Surrogate-model predictions

Compound	Symmetry	System	Functional	Result
alpha-quartz GeO₂	#152	P–C defect pair (P_Ge–Cᵢ)	ML-hybrid DFT (HSE06)	binding energy Eb (positive if bound) for neutral pair from neutral constituents 2.25 eV
ferroelectric orthorhombic HfO₂	-	P–Li defect pair (P_Hf–Liᵢ)	ML-predicted hybrid DFT (HSE06)	binding energy Eb (positive if bound) for EF = Ev + Eg/2 0.62 eV
MgO	Fm-3m	Mg on O's site next to interstitial Ni	estimated hybrid DFT (HSE06)	binding energy Eb (positive if bound) for Mg_O•• + Niᵢ• ⇌ (Mg_O-Niᵢ)••• 0.07 eV
h-BN	-	Si–Cl defect pair (Si_B–Clᵢ)	ML-predicted hybrid DFT (HSE06)	binding energy Eb (positive if bound) for Si_B′ + Clᵢ′ ⇌ (Si_B-Clᵢ)′′ 0.42 eV
diamond cubic Si	-	Pt–Ru defect pair (Pt_Si–Ru_Si)	estimated hybrid DFT (HSE06)	binding energy Eb (positive if bound) for EF = Ev + Eg/2 1.21 eV
diamond-cubic Ge	Fd-3m	B on Ge's site next to Zn on Ge's site	estimated hybrid DFT (HSE06)	binding energy Eb (positive if bound) for neutral pair from neutral constituents -0.6 eV
corundum (Al₂O₃)	-	Nb–N defect pair (Nb_Al–Nᵢ)	ML-predicted hybrid DFT (HSE06)	binding energy Eb (positive if bound) for neutral pair from neutral constituents 3.05 eV
wurtzite AlN	-	Fe–S defect pair (Fe_Al–S_N)	ML-estimated hybrid DFT (HSE06)	binding energy Eb (positive if bound) for neutral pair from neutral constituents 3.1 eV
cubic diamond (C)	-	Mg–Ni defect pair (Mg_C–Niᵢ)	ML-hybrid DFT (HSE06)	binding energy Eb (positive if bound) for neutral pair from neutral constituents 4.33 eV
cubic Sc₂O₃	-	N–Ta defect pair (N_O–Ta_Sc)	ML-predicted hybrid DFT (HSE06)	binding energy Eb (positive if bound) for N_O′ + Ta_Sc•• ⇌ (N_O-Ta_Sc)• 1.31 eV
wurtzite GaN	P63mc	C on Ga's site next to Te on N's site	ML-hybrid DFT (HSE06)	binding energy Eb (positive if bound) for p-type limit, EF = Ev 0.72 eV
monoclinic ZrO₂	#14	Be–Mn defect pair (Be_Zr–Mn_Zr)	estimated hybrid DFT (HSE06)	binding energy Eb (positive if bound) for Be_Zr• + Mn_Zr•• ⇌ (Be_Zr-Mn_Zr)••• 0.3 eV
2H-WSe₂	#194	vacancy–Ni defect pair (V_W–Niᵢ)	ML-estimated hybrid DFT (HSE06)	binding energy Eb (positive if bound) for V_W′ + Niᵢ• ⇌ (V_W-Niᵢ)× 1.31 eV
wurtzite ZnO	P63mc	La on Zn's site next to interstitial Mn	estimated hybrid DFT (HSE06)	binding energy Eb (positive if bound) for La_Zn• + Mnᵢ× ⇌ (La_Zn-Mnᵢ)• 0.13 eV
cubic ZnSe	-	In–Si defect pair (In_Zn–Si_Zn)	surrogate hybrid DFT (HSE06)	binding energy Eb (positive if bound) for In_Zn• + Si_Zn•• ⇌ (In_Zn-Si_Zn)••• -0.61 eV
monoclinic InGaZnO₄	#10	F–Si defect pair (F_O–Si_Zn), compositionally ordered alloy	ML-predicted hybrid DFT (HSE06)	binding energy Eb (positive if bound) for F_O• + Si_Zn•• ⇌ (F_O-Si_Zn)••• -0.77 eV
cubic Y₂O₃	#206	Mg–H defect pair (Mg_Y–Hᵢ)	surrogate hybrid DFT (HSE06)	binding energy Eb (positive if bound) for Mg_Y′ + Hᵢ′ ⇌ (Mg_Y-Hᵢ)′′ -0.27 eV
tetragonal HfSiO₄	#141	Al–Mg defect pair (Al_Hf–Mg_Hf)	estimated hybrid DFT (HSE06)	binding energy Eb (positive if bound) for neutral pair from neutral constituents 1.01 eV
β-Si3N4	P63/m	In on Si's site next to interstitial H	ML-hybrid DFT (HSE06)	binding energy Eb (positive if bound) for neutral pair from neutral constituents 4.52 eV
zinc blende GaP	#216	Be–S defect pair (Be_Ga–S_P)	ML-estimated hybrid DFT (HSE06)	binding energy Eb (positive if bound) for neutral pair from neutral constituents 2.86 eV
antiferrodistortive SrTiO₃	-	Hf–Li defect pair (Hf_Sr–Li_Ti)	estimated hybrid DFT (HSE06)	binding energy Eb (positive if bound) for neutral pair from neutral constituents 5.34 eV
low quartz (SiO₂)	-	As–Be defect pair (As_Si–Beᵢ)	surrogate hybrid DFT (HSE06)	binding energy Eb (positive if bound) for As_Si′ + Beᵢ•• ⇌ (As_Si-Beᵢ)• 4.23 eV
zinc blende Si₀.₅Ge₀.₅	#216	C–Na defect pair (C_Si–Naᵢ), compositionally ordered alloy	surrogate hybrid DFT (HSE06)	binding energy Eb (positive if bound) for C_Si× + Naᵢ• ⇌ (C_Si-Naᵢ)• -0.07 eV
Si2N2O	Cmc21	Se on N's site next to Sr on Si's site	surrogate hybrid DFT (HSE06)	binding energy Eb (positive if bound) for Se_N• + Sr_Si• ⇌ (Se_N-Sr_Si)•• 0.73 eV
monoclinic Ga₂O₃	-	S–N defect pair (S_O–Nᵢ)	ML-hybrid DFT (HSE06)	binding energy Eb (positive if bound) for neutral pair from neutral constituents -0.12 eV
ZB InP	-	As–Cu defect pair (As_In–Cuᵢ)	surrogate hybrid DFT (HSE06)	binding energy Eb (positive if bound) for As_In× + Cuᵢ• ⇌ (As_In-Cuᵢ)• 0.53 eV
zinc blende AlAs	#216	Cd–Se defect pair (Cd_Al–Se_As)	ML-predicted hybrid DFT (HSE06)	binding energy Eb (positive if bound) for neutral pair from neutral constituents 2.75 eV
hexagonal La₂O₃	#164	F–Fe defect pair (F_O–Feᵢ)	ML-hybrid DFT (HSE06)	binding energy Eb (positive if bound) for neutral pair from neutral constituents 0.36 eV
sphalerite (ZnS)	-	Ag–In defect pair (Ag_Zn–In_Zn)	ML-predicted hybrid DFT (HSE06)	binding energy Eb (positive if bound) for p-type limit, EF = Ev 0.1 eV
monoclinic ordered Hf₀.₅Zr₀.₅O₂	#7	In–Mg defect pair (In_Zr–Mg_Zr), compositionally ordered alloy	ML-hybrid DFT (HSE06)	binding energy Eb (positive if bound) for EF = Ev + Eg/2 -0.22 eV
cubic ZnTe	#216	Br–vacancy defect pair (Br_Te–V_Zn)	surrogate hybrid DFT (HSE06)	binding energy Eb (positive if bound) for n-type limit, EF = Ec 1.07 eV
rhombohedral LaAlO₃	-	I–In defect pair (I_O–In_La)	ML-hybrid DFT (HSE06)	binding energy Eb (positive if bound) for n-type limit, EF = Ec 0.7 eV